Machine-learning estimates, not calculations

compound, theory, work per unit area to separate the interface into two free surfaces [J/m2]
foordite SnNb2O6(100) on a hexagonal MoSe2(0001) substrate, estimated r2SCAN+rVV10, 0.24